Compound, Space group, System, Functional, Remark, Result
PbTi₂Sr₂BaF₁₂, "I-4, no. 82", -, ML-r²SCAN+U, -, B0 62 GPa
TlAgRb₂Cl₆, "Fm-3m, no. 225", -, ML-r²SCAN+U+rVV10, -, effective mass of a hole (m*h) 0.64 m_e
Sb₄Se₃S₃, "Pmc2₁, no. 26", Ge replacing Sb, "an ML model of the study of a defect (r²SCAN+rVV10, against HSE06's band edges)", further charges may be stable, "formation energy of the defect with the Fermi level at mid-gap, under growth conditions that favour it 0.41 eV"
Ca₄Zr₂Si₃Sn₃(100), "P4mm, no. 99", -, ML-r²SCAN, -, vacuum work function 3.43 eV
P6₃mc PbI₂(0001) [4H polytype] on Pmc2₁ InGaN₂(010) [wurtzite (10-10)], -, -, ML-r²SCAN+rVV10, this method failed a lab check, ideal work of separation (W_sep) 0.37 J/m^2
"CdTe/Mg₀.₅Cd₀.₅Te heterostructure, pseudomorphic on Zn₀.₁₈₇₅Cd₀.₈₁₂₅Te(001)", -, -, ML-HSE06+SOC, this method failed a lab check, valence band offset ΔEv (positive if lower in the second layer) 0.36 eV
YMgTl, P-62m, -, ML-r²SCAN, -, formation enthalpy -0.45 eV/atom
CsCd4P3, P4/mmm, interstitial H, "an ML model of the study of a defect (r²SCAN, against HSE06's band edges)", further charges may be stable, "formation energy of the defect with the Fermi level at mid-gap, under growth conditions that favour it 0.96 eV"